BaCaMgAs2 (Cmc21) was studied in ML-r²SCAN+rVV10 and r²SCAN, where its binding energy of the hole polaron equals 26.0 meV. AsCa$_{4}$OP (No. 107) was studied in ML-r²SCAN, where its binding energy of the hole polaron equals 64 meV. Ag2GaBS4 (I-4) was studied in ML-r²SCAN, where its binding energy of the hole polaron equals 33 meV. Within ML-r²SCAN, B$_{5}$CNa (No. 99) is found to have a binding energy of the hole polaron of 28 meV. Within ML-r²SCAN+rVV10 and r²SCAN, CsPd$_{2}$S$_{6}$V (No. 2) is found to have a binding energy of the hole polaron of 32 meV. Within ML-r²SCAN, Be$_{3}$F$_{9}$MgRb (No. 188) is found to have a binding energy of the hole polaron of 493 meV. CaOSb$_{2}$Sr$_{3}$ (No. 107) was studied in ML-r²SCAN+rVV10 and r²SCAN, where its binding energy of the hole polaron equals 35 meV. Within ML-r²SCAN, BiCaO$_{5}$Pa (No. 2) is found to have a binding energy of the hole polaron of 258 meV.